Learned estimates of DFT results (not calculations):

Formula  Symmetry  System  Method  Phonon thermal conductivity of the isotopically pure crystal [W/m-K]
NaEuO2  Pnma  at 300 K  ML-r²SCAN  4.0